ML-r²SCAN gives SrLa2ZnP2O2 (Pmc2_1) a direction-averaged phonon thermal conductivity of the isotopically pure crystal at 300 K from the Boltzmann transport equation with r2SCAN of 4.1 W/(m·K).

ML-r²SCAN predicts that Li2B2SeS3 (C2) has a direction-averaged phonon thermal conductivity of the isotopically pure crystal at 300 K from the Boltzmann transport equation with r2SCAN of 11.3 W/(m·K).

ML-r²SCAN predicts that Zn3Ag3Bi2As3O15 (P2_1/c) (calculated at 300 K) has a κ_lat without phonon-isotope scattering of 0.75 W/(m·K).

ML-r²SCAN predicts that Cs2AuSn (I-4c2) (temperature: 300) has a direction-averaged phonon thermal conductivity of the isotopically pure crystal at 300 K from the Boltzmann transport equation with r2SCAN of 0.267 W/(m·K).

ML-r2SCAN+rVV10 predicts that Bi3TaO7 (C2221) (at 300 K) has a κ_lat without phonon-isotope scattering of 1.49 W/(m·K).

ML-r2SCAN+rVV10 gives SmPmS3 (Pnma) (calculated at 300 K) a κ_lat without phonon-isotope scattering of 2.26 W/(m·K).

ML-r2SCAN+rVV10 predicts that Sn2OS3 (C2) (temperature: 300) has a direction-averaged phonon thermal conductivity of the isotopically pure crystal at 300 K from the Boltzmann transport equation with r2SCAN of 3.6 W/(m·K).

ML-r²SCAN predicts that GdSeCl (P4/nmm) (calculated at 300 K) has a κ_lat without phonon-isotope scattering of 3.20 W/(m·K).

ML-r2SCAN+rVV10 predicts that MgIn6Te4S6 (P-3m1) (at 300 K) has a κ_lat without phonon-isotope scattering of 2.01 W/(m·K).

ML-r2SCAN+rVV10 gives Bi4SnSe7 (P-3m1) (calculated at 300 K) a κ_lat without phonon-isotope scattering of 1.42 W/(m·K).

ML-r2SCAN+rVV10 predicts that LiGaTe2 (I-42d) (temperature: 300) has a direction-averaged phonon thermal conductivity of the isotopically pure crystal at 300 K from the Boltzmann transport equation with r2SCAN of 6.1 W/(m·K).

ML-r2SCAN+rVV10 gives BiInSnGeTe6 (R3) (temperature: 300) a direction-averaged phonon thermal conductivity of the isotopically pure crystal at 300 K from the Boltzmann transport equation with r2SCAN of 1.35 W/(m·K).

ML-r²SCAN predicts that Cd2TiO4 (P4122) (at 300 K) has a κ_lat without phonon-isotope scattering of 3.9 W/(m·K).

ML-r2SCAN+rVV10 predicts that CuPdPS3 (P212121) has a direction-averaged phonon thermal conductivity of the isotopically pure crystal at 300 K from the Boltzmann transport equation with r2SCAN of 5.3 W/(m·K).

ML-r2SCAN+rVV10 predicts that NaLi2Sc3S6 (C2/m) (temperature: 300) has a direction-averaged phonon thermal conductivity of the isotopically pure crystal at 300 K from the Boltzmann transport equation with r2SCAN of 3.6 W/(m·K).

ML-r²SCAN gives BaZn2Cd2As16 (P321) (calculated at 300 K) a κ_lat without phonon-isotope scattering of 0.89 W/(m·K).

ML-r²SCAN gives CdAl2GeP4 (I-42m) (temperature: 300) a direction-averaged phonon thermal conductivity of the isotopically pure crystal at 300 K from the Boltzmann transport equation with r2SCAN of 23.4 W/(m·K).

ML-r²SCAN predicts that KV2AsPbO9 (P2_1) has a direction-averaged phonon thermal conductivity of the isotopically pure crystal at 300 K from the Boltzmann transport equation with r2SCAN of 0.70 W/(m·K).

ML-r²SCAN gives Cs2AgYF6 (Fm-3m) (calculated at 300 K) a κ_lat without phonon-isotope scattering of 0.78 W/(m·K).

ML-r2SCAN+rVV10 predicts that CdP (Pbca) (temperature: 300) has a direction-averaged phonon thermal conductivity of the isotopically pure crystal at 300 K from the Boltzmann transport equation with r2SCAN of 2.78 W/(m·K).

ML-r2SCAN+rVV10 predicts that Ba2YInSe5 (Cmc2_1) has a direction-averaged phonon thermal conductivity of the isotopically pure crystal at 300 K from the Boltzmann transport equation with r2SCAN of 1.77 W/(m·K).

ML-r2SCAN+rVV10 predicts that SrMgTe2 (R-3m) (calculated at 300 K) has a κ_lat without phonon-isotope scattering of 2.52 W/(m·K).

ML-r2SCAN+rVV10 gives Rb6Pt3Se2S4 (P222_1) (calculated at 300 K) a κ_lat without phonon-isotope scattering of 1.05 W/(m·K).

ML-r²SCAN gives Ba2MgSO6 (Fm-3m) (calculated at 300 K) a κ_lat without phonon-isotope scattering of 8.6 W/(m·K).